README: all listed values are machine-learned estimates of what the stated method would give and should not be cited as calculations or measurements. Some random noise has been added.

In surrogate DFT-HSE06, the pairing energy (isolated defects minus complex) for neutral pair from neutral constituents associated with the Ta-Ni pair (Ta_Ga–Ni_Ga) in CuAu-I ordered In0.5Ga0.5As (ordered mixed crystal) is about 1.0 eV.
Checked the surrogate DFT-HSE06 interstitial-to-cluster binding energy for diamond-cubic germanium containing interstitial H attached to the vacancy-centred AlV cluster (remark: all defects neutral) and got about 2.1 eV.
Entry for a Ga–F defect pair (Ga_Si–F_C) in zinc-blende SiC: surrogate DFT-HSE06 binding energy of the complex for neutral defects (> 0 is attractive) = 3.1 eV.
Estimated relaxed separation work (lower of the values for leaving the impurity on the film or on the substrate) for a film of NiAl(110) on ζ-Fe2N-type V₂C(111) with a sheet density of 9.0e14 Cl atoms per cm² at the interface (remark: this method has passed no lab check, and failed one on pairs that react) (surrogate r2SCAN+rVV10): 0.4 J/m2.
Q: What is the surrogate DFT-r2SCAN segregation energy (minimum dopant energy over interface sites minus its energy within the semiconductor) for an extra Zn atom between lattice sites at the interface between Ir (fcc) and SiGe(110) (remark: an idealized interface)? A: -2.61 eV.
Our surrogate DFT-r2SCAN estimate of the segregation energy per dopant atom for an extra Hf atom between lattice sites at the interface that Si(001) forms with a-Si₀.₇Ge₀.₃O₂ (remark: an idealized interface; a learned potential made the glass) is -3.21 eV.
Surrogate DFT-HSE06 puts the capture energy (drop in energy on adding one neutral interstitial to the neutral cluster) for an extra Ta atom between lattice sites trapped by the vacancy-dopant cluster Be3V in diamond cubic Si at 2.98 eV.
As for P on Ge's site next to Pd on Si's site in zinc-blende SiGe (F-43m, an ordered alloy), the pairing energy for neutral pair from neutral constituents (positive if bound) with surrogate DFT-HSE06 comes out at 2.57 eV.
